* YP5 (1 1 0) surface (No. 11): ML-r2SCAN surface energy 0.8 J/m2